ML-r²SCAN with HSE06 band edges predicts that the Y3Au2/β-Ga2O3(100) interface (remark: this method failed a lab check) has a p-type SBH of 4.14 eV.